Values estimated by a neural network for real and hypothetical materials (not first-principles results).

Task: estimate the ML-r2SCAN result for the (100) surface of FeIn2S4 (I-4) (from the bulk band edges).
Answer: ionization potential 5.86 eV